Machine-learning estimates for materials that may not exist (not first-principles results)

We ran ML-r²SCAN with HSE06's shift on amorphous Ti0.74La0.26O1.87 (remark: a learned potential made the glass; this method failed a lab check) and found that its predicted optical gap E_opt from Tauc extrapolation is 4.23 eV.
When amorphous As19Se12Te26S43 is calculated with ML-r²SCAN with HSE06's shift (remark: a learned potential made the glass; this method failed a lab check), the predicted optical gap E_opt from Tauc extrapolation is 1.10 eV.
We ran ML-r²SCAN with HSE06's shift on amorphous Al0.5Si0.18Sr0.18Ta0.14O1.64 (remark: a learned potential made the glass; this method failed a lab check) and found that its predicted optical gap E_opt from Tauc extrapolation is 5.52 eV.
When amorphous Si65Bi25La10 oxide is calculated with ML-r²SCAN with HSE06's shift (remark: a learned potential made the glass; this method failed a lab check), the predicted optical gap E_opt from Tauc extrapolation is 4.64 eV.
When amorphous Sb0.73Se0.15Nb0.12 is calculated with ML-r²SCAN with HSE06's shift (remark: a learned potential made the glass; this method failed a lab check), the predicted optical gap E_opt from Tauc extrapolation is 0.49 eV.
We ran ML-r²SCAN with HSE06's shift on amorphous Te0.64Hf0.36Ox (remark: a learned potential made the glass; this method failed a lab check) and found that its predicted optical gap E_opt from Tauc extrapolation is 3.77 eV.
We ran ML-r²SCAN with HSE06's shift on amorphous silicon boron oxynitride (Si0.88B0.12O1.316N0.416) (remark: a learned potential made the glass; this method failed a lab check) and found that its predicted optical gap E_opt from Tauc extrapolation is 5.64 eV.
When amorphous hafnium yttrium germanium oxynitride (Hf0.58Y0.35Ge0.07O1.282N0.362) is calculated with ML-r²SCAN with HSE06's shift (remark: a learned potential made the glass; this method failed a lab check), the predicted optical gap E_opt from Tauc extrapolation is 3.88 eV.
We ran ML-r²SCAN with HSE06's shift on amorphous Si64P36 oxide (remark: a learned potential made the glass; this method failed a lab check) and found that its predicted optical gap E_opt from Tauc extrapolation is 7.72 eV.
We ran ML-r²SCAN with HSE06's shift on amorphous Ga0.55Al0.27Sb0.18 (remark: a learned potential made the glass; this method failed a lab check) and found that its predicted optical gap E_opt from Tauc extrapolation is 1.09 eV.
We ran ML-r²SCAN with HSE06's shift on amorphous Te65Ag12S23 (remark: a learned potential made the glass; this method failed a lab check) and found that its predicted optical gap E_opt from Tauc extrapolation is 0.42 eV.
When amorphous Te0.73Nb0.2Bi0.07O2.06 is calculated with ML-r²SCAN with HSE06's shift (remark: a learned potential made the glass; this method failed a lab check), the predicted optical gap E_opt from Tauc extrapolation is 3.57 eV.
We ran ML-r²SCAN with HSE06's shift on amorphous Te0.69P0.2Ge0.11 (remark: a learned potential made the glass; this method failed a lab check) and found that its predicted optical gap E_opt from Tauc extrapolation is 0.56 eV.
We ran ML-r²SCAN with HSE06's shift on amorphous P0.87Te0.13 (remark: a learned potential made the glass; this method failed a lab check) and found that its predicted optical gap E_opt from Tauc extrapolation is 1.10 eV.
When amorphous Ta0.44Lu0.3Hf0.26O2.07 is calculated with ML-r²SCAN with HSE06's shift (remark: a learned potential made the glass; this method failed a lab check), the predicted optical gap E_opt from Tauc extrapolation is 4.91 eV.
When amorphous Te0.62Ge0.24Se0.14 is calculated with ML-r²SCAN with HSE06's shift (remark: a learned potential made the glass; this method failed a lab check), the predicted optical gap E_opt from Tauc extrapolation is 0.70 eV.